ML-r²SCAN predicts that RhAu2Ga8 [C2/m] has an interband contribution to ε2 at 5 eV of 5.70. ML-r²SCAN gives Ca2Ga10Ni3Sb4Au3 [P-6m2] an interband contribution to ε2 at 5 eV of 6.81. ML-r²SCAN gives NiFe2In4 [I4/mmm] an interband contribution to ε2 at 5 eV of 9.3. ML-r²SCAN predicts that Sr2Si3Al5 [P2] has an interband contribution to ε2 at 5 eV of 5.90. ML-r²SCAN gives Pd2SnAs [Pmmn] an interband contribution to ε2 at 5 eV of 6.86. ML-r²SCAN predicts that Ir21GaB20 [Pm-3m] has an interband contribution to ε2 at 5 eV of 11.3. ML-r²SCAN gives NiPd5As4 [C2/m] an interband contribution to ε2 at 5 eV of 7.38. ML-r²SCAN gives Sr2AgIn4Al3 [P-4m2] an interband contribution to ε2 at 5 eV of 3.92. ML-r²SCAN predicts that HfIrNi2 [P4/mmm] has an interband contribution to ε2 at 5 eV of 10.3. ML-r²SCAN predicts that ScMg4Zn7 [P3m1] has an interband contribution to ε2 at 5 eV of 3.19. ML-r²SCAN gives CaCu2Ag3B4Rh10 [P4/mbm] an interband contribution to ε2 at 5 eV of 6.72. ML-r²SCAN gives La2Pd3Ga2 [Cmcm] an interband contribution to ε2 at 5 eV of 7.44.